Estimates for ideal, clean interfaces

We ran ML-estimated r2SCAN+rVV10 on Be(0001) on YPO4(100) (zircon structure) (remark: this method failed a lab check: a work of adhesion's change between two substrates) and found that its work of separation is 0.74 J/m².

We ran ML-estimated r2SCAN+rVV10 on Fm$\bar{3}$m rubidium hexachlorotellurate (111) on a Fm$\bar{3}$m zirconia(111) substrate and found that its work of separation is 0.38 J/m².

When Pm$\bar{3}$m ScRh$_{3}$(111) on a P$\bar{3}$m1 titanium ditelluride (0001) substrate is calculated with ML-estimated r2SCAN+rVV10, the work of separation is 1.85 J/m².

We ran ML-estimated r2SCAN+rVV10 on Cmcm V$_{2}$B$_{3}$(010) on an I4/mmm Sr$_{4}$P$_{2}$O(001) substrate (remark: this method failed a lab check: work of separation) and found that its work of separation is 1.39 J/m².

When Fd$\bar{3}$m HfMo$_{2}$(110) on a P$\bar{6}$m2 zirconium monotelluride (10$\bar{1}$0) substrate is calculated with ML-estimated r2SCAN+rVV10, the work of separation is 2.1 J/m².

We ran ML-estimated r2SCAN+rVV10 on the Al-ended 211 MAX-structured Nb$_{2}$AlC(0001)/iron(110) interface (remark: this method has passed no lab check, and failed one on pairs that react) and found that its work of separation is 3.81 J/m².

When Fm-3m CsF(110) on Pbam PbZrO3(100) is calculated with ML-estimated r2SCAN+rVV10, the work of separation is 0.92 J/m².

We ran ML-estimated r2SCAN+rVV10 on Pmn2$_{1}$ tantalum iridium telluride (001) on a F$\bar{4}$3m zinc selenide (110) substrate (remark: this method failed a lab check: work of separation) and found that its work of separation is 0.24 J/m².

When Im-3m Ta(100) on Immm K2PtS2(011) is calculated with ML-estimated r2SCAN+rVV10 (remark: this method failed a lab check: work of separation), the work of separation is 1.1 J/m².

When Fm$\bar{3}$m holmium monotelluride (100) on an I4/mmm tungsten disilicide (101) substrate is calculated with ML-estimated r2SCAN+rVV10, the work of separation is 1.82 J/m².

We ran ML-estimated r2SCAN+rVV10 on Fm$\bar{3}$m gold(110) on a P4/mbm V$_{3}$B$_{2}$(110) substrate and found that its work of separation is 4.35 J/m².

When Pm$\bar{3}$n Mo$_{3}$Ge(100) on a Fm$\bar{3}$m sodium chloride (100) substrate is calculated with ML-estimated r2SCAN+rVV10 (remark: this method failed a lab check: work of separation), the work of separation is 0.63 J/m².